Estimates from a network trained on simulations (not simulated directly):

We ran ML-r2SCAN with HSE06 band edges on InGaAs₂(001) with a NbIr₃ overlayer (remark: this method failed a lab check) and found that its electron barrier is 0.00 eV.
We ran ML-r2SCAN+rVV10 with HSE06 band edges on BAs(111)B deposited on NiFe₂O₄(011) [spinel (111)], fit 3 and found that its valence offset (film less substrate) is 1.57 eV.